Formula & Symmetry & System & Functional & Result \\
\hline
tetragonal TlPr4Te3 & I4/mmm & (1 1 2) surface plane & ML-r2SCAN & OOH adsorption energy (r2SCAN) 2.03 eV \\
orthorhombic Co2C & Pnnm & (1 0 1) surface plane & ML-RPBE & O adsorption energy (RPBE) 0.39 eV \\
tetragonal Ir2CuZn2Ga & P4/mmm & (1 0 3) surface plane & an ML model of the study of adsorption in HSE06+D4 (starting from r2SCAN's structures) & energy of adsorption of hydrogen from D4-corrected HSE06 -0.91 eV \\
Mo2ZnMg & P63/mmc & (0001) surface & ML-BEEF-vdW, on RPBE's structures & E_ads(O) from BEEF-vdW -1.51 eV \\
tetragonal Ba4Sr5 & I4/mmm & (1 1 6) surface plane & ML-RPBE & RPBE-calculated adsorption energy E_ads for OH -2.19 eV \\
orthorhombic MgTi4N5 & Immm & (0 1 0) surface plane & ML-RPBE & Cl adsorption energy (RPBE) -1.44 eV \\
orthorhombic Li7Ta8Ir14PdAu2 & Pbam & (0 1 0) surface plane & an ML model of the study of adsorption in HSE06+D4 (starting from r2SCAN's structures) & energy of adsorption of oxygen from D4-corrected HSE06 0.84 eV \\
orthorhombic BaPdAl & Pbcm & (1 0 0) surface plane & an ML model of the study of adsorption in HSE06+D4 (starting from r2SCAN's structures) & energy of adsorption of hydrogen from D4-corrected HSE06 -0.55 eV \\
cubic CuFe2Se4 & Fd-3m & (1 0 0) surface plane & ML-RPBE & O adsorption energy (RPBE) 1.67 eV \\
rhombohedral Hg2ScCr3S8 & R-3m & (0001) surface plane & an ML model of the study of adsorption in HSE06 (starting from r2SCAN's structures) & S adsorption energy (HSE06) 0.11 eV \\
trigonal As2Se3 & P-31m & (0001) surface plane & ML-RPBE & N adsorption energy (RPBE) 2.44 eV \\
tetragonal OsAuSi2 & I41md & (1 1 0) surface plane & ML-RPBE & S adsorption energy (RPBE) -0.86 eV \\
YAu8Zn4 & I-4 & (100) surface & ML-RPBE & H adsorption energy (RPBE) 0.14 eV \\
hexagonal Zr5Mg3N & P63/mcm & (10-10) surface plane & an ML model of the study of adsorption in HSE06 (starting from r2SCAN's structures) & ΔE_ads(OH) at the HSE06 level -2.21 eV \\
Mg3Re2Sc & P4/mmm & (001) surface & ML-RPBE & Cl adsorption energy (RPBE) -2.03 eV \\
orthorhombic Mg3Au8 & Immm & (1 1 4) surface plane & ML-r2SCAN & E_ad of H using r²SCAN 0.03 eV \\
TiWNi6 & Pmm2 & (111) surface & ML-r2SCAN & E_ad of S using r²SCAN -2.74 eV \\
trigonal GaPdTe3 & P-31m & (0001) surface plane & an ML model of the study of adsorption in HSE06+D4 (starting from r2SCAN+rVV10's structures) & ΔE_ads(CO) at the HSE06-D4 level -0.11 eV \\
trigonal YGeAl2 & P-31m & (10-13) surface plane & ML-RPBE & H adsorption energy (RPBE) -0.23 eV \\
Hf8C5N3 & R-3m & (01-18) surface & ML-RPBE & RPBE-calculated adsorption energy E_ads for OOH 2.59 eV \\
hexagonal Ge3MoN3 & P-62m & (20-21) surface plane & ML-RPBE & RPBE-calculated adsorption energy E_ads for CO -0.84 eV \\
CrSiAs & P4/nmm & (001) surface & ML-RPBE & Cl adsorption energy (RPBE) -0.01 eV \\
triclinic FeCu25Te4S13 & P-1 & (0 0 1) surface plane & ML-r2SCAN & NH2 adsorption energy (r2SCAN) 0.62 eV \\
Pt2TiGa & P63/mmc & (11-22) surface & ML-RPBE & N adsorption energy (RPBE) -0.68 eV \\